Approximate values: calculated results with some random noise added.

Property: band offset VBM(Al₀.₀₆₂₅Ga₀.₉₃₇₅N) − VBM(In₀.₃₁₂₅Ga₀.₆₈₇₅N); system: the interface of Ga₀.₉₃₇₅Al₀.₀₆₂₅N with Ga₀.₆₈₇₅In₀.₃₁₂₅N, pseudomorphic on ZnO(0001) (remark: this method failed a lab check: barrier for holes); approximate HSE06 + spin-orbit coupling value: -0.34 eV.
For reference, the approximate dielectric-dependent hybrid + spin-orbit coupling band offset VBM(β-Al₁.₂₅In₀.₅Ga₀.₂₅O₃) − VBM(β-In₀.₂₅Ga₁.₇₅O₃) for the interface of β-Al₁.₂₅In₀.₅Ga₀.₂₅O₃ with β-Ga₁.₇₅In₀.₂₅O₃, pseudomorphic on β-Ga₂O₃(001) (remark: this method failed a lab check: barrier for holes) is about -0.11 eV.
Based on approximate HSE06 + spin-orbit coupling, the band offset VBM(Al₀.₅Ga₀.₅P) − VBM(In₀.₁₈₇₅Al₀.₈₁₂₅P) for the interface of Ga₀.₅Al₀.₅P with Al₀.₈₁₂₅In₀.₁₈₇₅P, pseudomorphic on GaP(001) is estimated at about 0.08 eV.
When the interface of KNb₀.₇₅Ta₀.₂₅O₃ with KSb₀.₅Ta₀.₅O₃, pseudomorphic on KTa₀.₅Sb₀.₅O₃(001) is treated with approximate dielectric-dependent hybrid + spin-orbit coupling, the band offset VBM(KTa₀.₂₅Nb₀.₇₅O₃) − VBM(KTa₀.₅Sb₀.₅O₃) is 0.47 eV.
Within approximate HSE06 + spin-orbit coupling, the band offset VBM(Si₀.₆₂₅Ge₀.₃₇₅) − VBM(Si) for the interface of Ge₀.₃₇₅Si₀.₆₂₅ with Si, pseudomorphic on Si(001) comes to about 0.31 eV.
Going by approximate HSE06 + spin-orbit coupling, the band offset VBM(Zn₀.₃₁₂₅Cd₀.₂₅Mg₀.₄₃₇₅S) − VBM(Zn₀.₆₂₅Cd₀.₃₇₅S) for the interface of Zn₀.₃₁₂₅Cd₀.₂₅Mg₀.₄₃₇₅S with Cd₀.₃₇₅Zn₀.₆₂₅S, pseudomorphic on Zn₀.₃₁₂₅Mg₀.₆₈₇₅S(001) should be about -0.28 eV.
System: the interface of GaSb₀.₈₁₂₅As₀.₁₈₇₅ with Al₀.₄₃₇₅In₀.₅₆₂₅As, pseudomorphic on InP(001); functional: approximate HSE06 + spin-orbit coupling; band offset VBM(GaAs₀.₁₈₇₅Sb₀.₈₁₂₅) − VBM(In₀.₅₆₂₅Al₀.₄₃₇₅As): 0.99 eV.
Entry for Al0.3125Ga0.6875P/ZnS on ZnS(110): approximate HSE06 + spin-orbit coupling band offset VBM(Al₀.₃₁₂₅Ga₀.₆₈₇₅P) − VBM(ZnS) = 0.8 eV.
For a system consisting of the interface of Y₀.₅La₀.₅ScO₃ with LaScO₃, pseudomorphic on KTaO₃(001), the approximate dielectric-dependent hybrid + spin-orbit coupling band offset VBM(La₀.₅Y₀.₅ScO₃) − VBM(LaScO₃) is 0.09 eV.
Turning to InP/In0.625Al0.375As0.4375P0.5625 on InP(110), the approximate HSE06 + spin-orbit coupling band offset VBM(InP) − VBM(In₀.₆₂₅Al₀.₃₇₅As₀.₄₃₇₅P₀.₅₆₂₅) amounts to about -0.4 eV.
Evaluating the band offset VBM(Cd₀.₉₃₇₅Mg₀.₀₆₂₅S₀.₁₂₅Te₀.₈₇₅) − VBM(Hg₀.₅Cd₀.₅Te) for the interface of Cd₀.₉₃₇₅Mg₀.₀₆₂₅S₀.₁₂₅Te₀.₈₇₅ with Cd₀.₅Hg₀.₅Te, pseudomorphic on CdTe(001) with approximate HSE06 + spin-orbit coupling gives -0.19 eV.
